Estimated by a model fitted to DFT

formula & space group & case & theory & result \\
\hline
3C-SiC & F-43m & complex of As in place of one Si atom and Sc substituting for Si & estimated HSE06 & binding energy evaluated at mid-gap 0.46 eV \\
monoclinic HfO$_{2}$ & P2$_{1}$/c, no. 14 & Al-for-Hf substitution adjacent to vanadium in an interstitial position & surrogate HSE06 hybrid DFT & binding energy (positive if they attract) (between neutral defects) 4.22 eV \\
wurtzite GaN & P63mc & nearest-neighbor pair of an extra, interstitial H atom and Nb on the Ga site & ML-HSE06 & charge-conserving binding energy for Nb_Ga(+2) + H_i(+1) → Nb_Ga–H_i(+3) -0.67 eV \\